A fitted model's guesses for known or invented materials (not calculations)

Q: What does ML-r2SCAN give for La2AuZn4Yb3 in P-4m2?
A: The interband contribution to ε2 at 0.5 eV is 102.

Task: estimate the ML-r2SCAN result for Ag₃Cu₂₁In₂Sc₁₆Mg₁₄ in No. 166.
Answer: interband contribution to ε2 at 0.5 eV 105

Task: estimate the ML-r2SCAN result for Ir₄NiLa₂Ge₃ in No. 115.
Answer: interband contribution to ε2 at 0.5 eV 50

Task: estimate the ML-r2SCAN result for Pt₄PdGaInSc₄ in No. 166.
Answer: interband contribution to ε2 at 0.5 eV 99

Q: What does ML-r2SCAN give for Sc4Zn7 in C2/m?
A: The interband contribution to ε2 at 0.5 eV is 82.

Task: estimate the ML-r2SCAN result for Ga₂PtIrCa in No. 129.
Answer: interband contribution to ε2 at 0.5 eV 61

Task: estimate the ML-r2SCAN result for AuCu₃Ni₄ in No. 166.
Answer: interband contribution to ε2 at 0.5 eV 67

Task: estimate the ML-r2SCAN result for Pt₅Co₅Hf₂ in No. 12.
Answer: interband contribution to ε2 at 0.5 eV 64

Q: What does ML-r2SCAN give for Mg4Ta30TiZn4In in P3m1?
A: The interband contribution to ε2 at 0.5 eV is 106.

Task: estimate the ML-r2SCAN result for Pt₄Mn₃Co in No. 139.
Answer: interband contribution to ε2 at 0.5 eV 36.2

Task: estimate the ML-r2SCAN result for Ga₃PdBa in No. 63.
Answer: interband contribution to ε2 at 0.5 eV 61

Q: What does ML-r2SCAN give for Sn₄Ca₃Sr₂ in No. 14?
A: The interband contribution to ε2 at 0.5 eV is 20.9.

Task: estimate the ML-r2SCAN result for Sn₄Ga₃AgSr₂ in No. 115.
Answer: interband contribution to ε2 at 0.5 eV 37.2

Task: estimate the ML-r2SCAN result for MoMgB₄ in No. 71.
Answer: interband contribution to ε2 at 0.5 eV 41.5

Task: estimate the ML-r2SCAN result for Sn₅CuY₆ in No. 65.
Answer: interband contribution to ε2 at 0.5 eV 45.0

Q: What does ML-r2SCAN give for Hf₇B₆CSb₂ in No. 65?
A: The interband contribution to ε2 at 0.5 eV is 46.

Q: What does ML-r2SCAN give for CuRuCa₂ in No. 38?
A: The interband contribution to ε2 at 0.5 eV is 28.7.

Q: What does ML-r2SCAN give for Ni₂BGe₃ in No. 14?
A: The interband contribution to ε2 at 0.5 eV is 54.

Task: estimate the ML-r2SCAN result for Sn₄ZnPt₉Lu₅ in No. 82.
Answer: interband contribution to ε2 at 0.5 eV 61

Task: estimate the ML-r2SCAN result for GeFeB₂ in No. 1.
Answer: interband contribution to ε2 at 0.5 eV 32.3

Task: estimate the ML-r2SCAN result for Ir₂Au₄Ca₃ in No. 12.
Answer: interband contribution to ε2 at 0.5 eV 42.1

Q: What does ML-r2SCAN give for Ni₃ScHoGeN₂ in No. 115?
A: The interband contribution to ε2 at 0.5 eV is 29.8.

Task: estimate the ML-r2SCAN result for Ir₃AgY₃ in No. 12.
Answer: interband contribution to ε2 at 0.5 eV 56

Task: estimate the ML-r2SCAN result for Pd₅Ag₂Mg₄ in No. 10.
Answer: interband contribution to ε2 at 0.5 eV 70